Q: What does ML-HSE06 hybrid DFT give for Na3La6Ta2SbO18 in No. 14?
A: The predicted band gap is 5.33 eV.

Q: What does ML-GW (G0W0 from r2SCAN) give for MgIn6SiAs8 in No. 113?
A: The predicted band gap is 0.87 eV.